Estimates, from a fitted model

For each compound: ML-estimated thermal conductivity λ [W m⁻¹ K⁻¹]; ML-estimated hardness [GPa]
Rb3Sr3Sm2Br15 is 0.53 0.53
CuPO3 is 2.07 4.41
rhombohedral Cs0.2K0.8TbS2 (No. 166) is 2.54 2.06
Cu3SnP7 is 3.26 6.4
ScNiAs is 5.4 7.0
Ba2HfH8O8 is 1.09 1.79
Li0.79InAg0.21Se2 is 2.18 1.79
Y3Ga0.6Al4.4O12 is 7.5 16.0
Cu3NbS3.9O0.1 is 3.62 3.33
DyNiSbP3 is 12.1 6.5
ZnS2.88Se0.12 is 1.66 2.17
rhombohedral Sr3Ho4O9 (No. 146) is 2.15 6.8
Fm-3m Hf0.96Zr0.04C is 33.8 28.0
CuCo0.49Sn1.51S4 is 1.00 3.05
Sr4TmB3O10 is 1.60 5.8
I41/a LiAl0.97Er0.03F4 is 5.4 3.35
MnCl is 2.65 1.45
KGeF5 is 2.00 1.54
Gd6Hf5O19 is 1.96 10.5
Ca0.005Y0.995VO4 is 9.6 6.8
Zn0.84Be0.04Mg0.036Ba0.084Se is 1.87 2.10
Ca2VN2Cl5O7 is 1.13 1.00
trigonal Be2CaSb2 (No. 164) is 7.5 4.25
PrGeS is 8.2 3.81